{"compound": "Fe2GeB2O8", "space_group": "Pbcn", "system": "(110) surface, from the bulk band edges", "method": "ML-DFT-r2SCAN", "ionisation energy [eV]": 8.24}
{"compound": "(310) bismuth(III) sulfide surface", "space_group": "#12", "method": "ML-r2SCAN+D4", "ionisation energy [eV]": 5.61}
{"compound": "film of Mo₂N on GaN(0001)", "method": "ML-r2SCAN with HSE06 band edges", "remark": "this method failed a lab check", "electron injection barrier [eV]": 1.02}
{"compound": "barium hexafluoroarsenate", "space_group": "#1", "system": "oxygen replacing arsenic", "method": "ML-r2SCAN+rVV10 with HSE06 band edges", "remark": "further charges may be stable", "trap level Et − Ev (0/-) [eV]": 4.20}
{"compound": "ZnZrN", "space_group": "P4/nmm", "system": "(001) surface", "method": "ML-DFT-r2SCAN", "surface formation energy [J m⁻²]": 0.99}
{"compound": "Cr₆HgRh₃Te₂₀Y", "space_group": "#187", "method": "ML-r2SCAN+rVV10", "predicted electronic band gap [eV]": 0.00}
{"compound": "CaCd₂As₂(0001) [P3̄m1] covered by LaZn(110) [Pm3̄m]", "method": "ML-r2SCAN+rVV10 with HSE06 band edges", "remark": "this method failed a lab check", "electron injection barrier [eV]": 0.33}
{"compound": "amorphous Pt66La13Cu12Cs9 oxide", "method": "ML-r2SCAN+rVV10", "remark": "a learned potential made the glass", "formation energy E_f [eV/atom]": -1.51}
{"compound": "ZnCd2S3", "space_group": "Cmc21", "system": "(100) surface, from the bulk band edges", "method": "ML-DFT-HSE06", "ionisation energy [eV]": 6.73}
{"compound": "film of RhAs on InGaAs₂(110)", "method": "ML-DFT-r2SCAN", "interfacial energy γ [J m⁻²]": 0.70}
{"compound": "HgZn2O3", "space_group": "R-3m", "system": "(0001) surface, from the bulk band edges", "method": "ML-DFT-r2SCAN", "ionisation energy [eV]": 5.61}
{"compound": "amorphous P₀.₅₈Si₀.₄₂OxNy (N/(N+O) = 0.17)", "method": "ML-r2SCAN with HSE06's shift", "remark": "a learned potential made the glass; this method failed a lab check", "predicted band gap energy by the Tauc method [eV]": 6.21}
{"compound": "O in Cu at 650 K", "method": "ML-DFT-r2SCAN", "grain boundary segregation free energy [eV]": -0.83}
{"compound": "(001) Ga₂Ge₂O₇ surface", "space_group": "#14", "system": "from the bulk band edges", "method": "ML-DFT-HSE06", "ionisation energy [eV]": 10.08}
{"compound": "film of ZrNi₂Si₂ on Si(110), with segregated Pt", "method": "ML-r2SCAN with HSE06 band edges", "remark": "this method failed a lab check", "electron injection barrier [eV]": 0.60}
{"compound": "(110) Au₄MgZn₂ surface", "space_group": "#139", "method": "an ML model of the study of adsorption in HSE06+D4 (starting from r2SCAN's structures)", "energy change on hydrogen adsorption using the HSE06 hybrid functional with Grimme's D4 dispersion [eV]": 0.06}